| crystal | symmetry | system | method | remark | result |
|---|---|---|---|---|---|
| amorphous Zn55Ga41In4 oxide | - | - | ML-r²SCAN+rVV10 | a learned potential made the glass | energy of formation ΔE$_f$ -1.76 eV per atom |
| a-Si$_{0.91}$Te$_{0.09}$O$_2$ | - | - | ML-r²SCAN with HSE06's shift | a learned potential made the glass; this method failed a lab check | estimated optical band gap (Tauc) 5.34 eV |
| a-Al$_{0.53}$Si$_{0.41}$P$_{0.06}$O$_{1.765}$ | - | - | ML-r²SCAN | a learned potential made the glass | low-frequency dielectric constant 5.69 |
| Y3CuGeS7 | P63 | P on S's site | ML-r²SCAN with HSE06 band edges | further charges may be stable | acceptor level (1-/0) above E$_v$ 0.88 eV |
| orthorhombic C3 Mo1 Sc2 | Pbam | - | ML-r²SCAN | - | K$_0$ 198 GPa |
| (101) orthorhombic B3 C1 Sc2 surface | Cmcm | - | ML-r²SCAN | - | work function 3.71 eV |
| Lu3ScTe6 | C2/m | - | ML-r²SCAN | - | enthalpy of formation -1.52 eV per atom |
| hexagonal O7 P2 Rb4 | P6$_3$/mmc | - | ML-GGA-PBEsol | without LO-TO splitting | top zone-centre optical mode 1139 cm^-1 |
| Zn(0001) in contact with Ti-terminated Ti$_2$GaC(0001) | - | - | ML-r²SCAN+rVV10 | this method failed a lab check | work of separation 3.51 J/m^2 |
| (100) tetragonal Bi2 Fe1 Ga1 surface | I-42d | - | ML-RPBE | - | RPBE-calculated hydrogen adsorption energy ΔE_H* 0.25 eV |
| amorphous Si0.7Al0.3O1.59N0.18 on GaN | - | - | ML-r²SCAN with hybrid band edges | a learned potential made the glass; this method failed a lab check | conduction band step from GaN to Si$_{0.7}$Al$_{0.3}$O$_{1.59}$N$_{0.18}$ 3.69 eV |
| Sr(111) in contact with LaPO$_4$(001) | - | - | ML-r²SCAN+rVV10 | this method failed a lab check | work of separation 0.84 J/m^2 |
| amorphous Nb0.6Hf0.4O2.3 on 4H-SiC | - | - | ML-r²SCAN with hybrid band edges | a learned potential made the glass; this method failed a lab check | conduction band step from 4H-SiC to Nb$_{0.6}$Hf$_{0.4}$O$_{2.3}$ -0.05 eV |
| YInS3 | Pnma | - | ML-HSE | - | clamped-ion dielectric permittivity ε(∞) 6.89 |
| a-Ta$_{0.57}$Si$_{0.43}$O$_{2.285}$ | - | - | ML-r²SCAN | a learned potential made the glass | low-frequency dielectric constant 10.0 |
| a-Si$_{0.1}$As$_{0.48}$S$_{0.42}$ | - | - | ML-HSE | a learned potential made the glass | estimated bandgap energy with band tails omitted 2.38 eV |